Estimates, from a fitted model

Columns: ML-estimated formation enthalpy [eV per atom]; ML-estimated bulk modulus [GPa]
MnZrO3 is -3.08 162
AgCoC₄O₄ is -0.59 30.4
Fe₄Al₁₁ is -0.27 115
Nd₂HgBr₂Cl₆ is -2.09 33.7
Ca₃Mg₆As₄N₁₀ is -0.76 98
Y₅Cd₃ is -0.32 53
EuSi is -0.72 54
Fe₀.₂₁₆Mg₀.₀₂₄Ti₂S₄ is -1.43 55
SrH₄Br₂O₂ is -1.55 25.7
Co₂.₅₅Mo₁₀.₄₅ [R3̄m] is 0.03 265
LiSc₄GaS₈ is -1.89 78
CoTi2Fe is -0.39 160
MnSiIr2 is -0.54 258
ErHg4As0.4Br5.6 is -0.95 24.9
La₃Si₁₁ [Immm] is -0.42 86
Pb3Rh is -0.14 63
SbCuTe [Pnma] is -0.09 46.6
WGeO4 is -1.97 189
AlHS₂ is -0.90 28.1
Co₀.₆Ru₀.₄P₂ is -0.52 181
Eu₂Cr₂NiGeSe₈ is -1.04 46.8
FeAgGe is 0.06 111
Cs3Ag5I2O9 is -0.75 30.1
BiSeCl (bismuth selenide chloride) is -0.67 30.0